Estimates, from a fitted model

Table. ML-estimated formation enthalpy [eV/atom].
Sm11V8 (Pnma, #62) is 0.05
Ge0.3Sn0.7O2 is -1.97
CsOsO4 (I4_1/a, #88) is -1.39
K2Y2Bi2O7 is -2.39
BaFe2O3 is -2.02
KCoO is -1.15
Cs2B4O7 is -2.62
AlPd3 is -0.67
V3KN is -0.53
SrNaF3 is -3.70
F7PSr is -3.35
Er2Si2S7 (Fd-3m, #227) is -1.50
Na7Al13 (R-3m, #166) is -0.04
Ba2Bi is -0.93
CaAlSiO4Br is -3.17
Hg3Se2F2 is -0.89